Surrogate-model predictions

Within surrogate hybrid DFT (HSE06), a defect pair of a Li-for-Zr substitution and interstitial Cr in ordered Hf0.5Zr0.5O2 [No. 7] (alloy in an ordered configuration) is found to have a binding energy for n-type limit, E_F = E_c (> 0 is attractive) of -0.28 eV.

Mg on Ti's site next to Zn on Ti's site in rutile TiO2 [P42/mnm] was studied in surrogate hybrid DFT (HSE06), where its binding energy for Mg_Ti[0] + Zn_Ti[0] ⇌ (Mg_Ti–Zn_Ti)[0] (> 0 is attractive) equals 0.59 eV.

A defect pair of a W-for-Al substitution and interstitial Na in α-alumina was studied in surrogate hybrid DFT (HSE06), where its binding energy for E_F = E_v + E_g/2 (> 0 is attractive) equals -0.25 eV.

Within ML-predicted hybrid DFT (HSE06), a defect pair of a C-for-O substitution and interstitial N in α-quartz silica is found to have a binding energy for C_O[0] + N_i[0] ⇌ (C_O–N_i)[0] (> 0 is attractive) of 3.53 eV.

Within ML-predicted hybrid DFT (HSE06), a defect pair of a B-for-C substitution and a Bi-for-C substitution in zinc-blende silicon carbide is found to have a binding energy for B_C[−] + Bi_C[+] ⇌ (B_C–Bi_C)[0] (> 0 is attractive) of 0.74 eV.

A defect pair of a Cd-for-Si substitution and interstitial F in zinc-blende Si0.5Ge0.5 (alloy in an ordered configuration) was studied in estimated hybrid DFT (HSE06), where its binding energy for Cd_Si[−] + F_i[−] ⇌ (Cd_Si–F_i)[2−] (> 0 is attractive) equals 0.09 eV.

A defect pair of a C-for-O substitution and a Re-for-Hf substitution in o-hafnium oxide [No. 29] was studied in estimated hybrid DFT (HSE06), where its binding energy for C_O[2−] + Re_Hf[+] ⇌ (C_O–Re_Hf)[−] (> 0 is attractive) equals 1.66 eV.

Bi on C's site next to interstitial H in C [Fd-3m] was studied in surrogate hybrid DFT (HSE06), where its binding energy for Bi_C[−] + H_i[0] ⇌ (Bi_C–H_i)[−] (> 0 is attractive) equals 0.9 eV.

Within estimated hybrid DFT (HSE06), Te on O's site next to Y on Si's site in ZrSiO4 [I41/amd] is found to have a binding energy for Te_O[4+] + Y_Si[+] ⇌ (Te_O–Y_Si)[5+] (> 0 is attractive) of 3.34 eV.

Within ML-predicted hybrid DFT (HSE06), a defect pair of a Mo-for-Ga substitution and interstitial N in beta-gallium oxide [No. 12] is found to have a binding energy for Mo_Ga[+] + N_i[0] ⇌ (Mo_Ga–N_i)[+] (> 0 is attractive) of 0.93 eV.

A defect pair of a Cl-for-S substitution and a F-for-S substitution in 2H-molybdenum disulfide [No. 194] was studied in ML-hybrid DFT (HSE06), where its binding energy for Cl_S[+] + F_S[+] ⇌ (Cl_S–F_S)[2+] (> 0 is attractive) equals -0.12 eV.

A defect pair of a Ta-for-In substitution and interstitial vanadium in bixbyite indium oxide was studied in ML-predicted hybrid DFT (HSE06), where its binding energy for n-type limit, E_F = E_c (> 0 is attractive) equals -0.16 eV.

A defect pair of a Se-for-O substitution and an O vacancy defect in monoclinic zirconia [No. 14] was studied in surrogate hybrid DFT (HSE06), where its binding energy for neutral defects (> 0 is attractive) equals 0.51 eV.

Within ML-predicted hybrid DFT (HSE06), a defect pair of a C-for-Ga substitution and a Ta-for-Ga substitution in GaN (gallium nitride) is found to have a binding energy for C_Ga[+] + Ta_Ga[+] ⇌ (C_Ga–Ta_Ga)[2+] (> 0 is attractive) of 0.29 eV.

Within ML-hybrid DFT (HSE06), a defect pair of interstitial Be and interstitial C in AlN (aluminum nitride) is found to have a binding energy for n-type limit, E_F = E_c (> 0 is attractive) of 1.42 eV.

Within ML-estimated hybrid DFT (HSE06), Li on W's site next to interstitial O in 2H-WSe2 [P63/mmc] is found to have a binding energy for n-type limit, E_F = E_c (> 0 is attractive) of 0.05 eV.